Surrogate-model predictions (not first-principles results)

| Formula | Method | Remark | Predicted Tauc-plot optical bandgap [eV] |
|---|---|---|---|
| amorphous Fe93Ti7 oxynitride with 55% N | ML-r2SCAN with HSE06's shift | a learned potential made the glass; this method failed a lab check | 2.80 |
| a-SiO$_2$-WO$_3$-ZrO$_2$ (24 mol% WO$_3$ and 6 mol% ZrO$_2$, balance SiO$_2$) | ML-r2SCAN with HSE06's shift | a learned potential made the glass; this method failed a lab check | 4.58 |
| amorphous P14Ge7Te79 | ML-r2SCAN with HSE06's shift | a learned potential made the glass; this method failed a lab check | 0.54 |
| a-WO$_3$-In$_2$O$_3$-SiO$_2$-ZnO (18.3 mol% SiO$_2$, 14.3 mol% In$_2$O$_3$ and 9.1 mol% ZnO, balance WO$_3$) | ML-r2SCAN with HSE06's shift | a learned potential made the glass; this method failed a lab check | 4.21 |
| a-Se$_{34}$Sr$_{28}$Te$_{26}$S$_{12}$ | ML-r2SCAN with HSE06's shift | a learned potential made the glass; this method failed a lab check | 1.39 |
| a-Te$_{32}$Se$_{24}$Si$_{23}$Ge$_{21}$ | ML-r2SCAN with HSE06's shift | a learned potential made the glass; this method failed a lab check | 1.06 |
| amorphous Si49La38Hf13 oxide | ML-r2SCAN with HSE06's shift | a learned potential made the glass; this method failed a lab check | 6.22 |
| amorphous Si71Mg19Zr10 oxynitride with 35% N | ML-r2SCAN with HSE06's shift | a learned potential made the glass; this method failed a lab check | 4.20 |